At the ML-r2SCAN meta-GGA level, Ti3GePd4Pt3Rh3 (No. 65) shows an ε′(633 nm) of 8.3.